A fitted model's guesses for known or invented materials (not calculations).

| Formula | Space group | Functional | Result |
|---|---|---|---|
| C12H12CuN4O4 | C2/c | ML-r²SCAN and r²SCAN+rVV10 | εs 4.2 |
| V in Ni at 650 K | - | ML-r²SCAN | ΔG_seg (bulk → GB) -0.2 eV |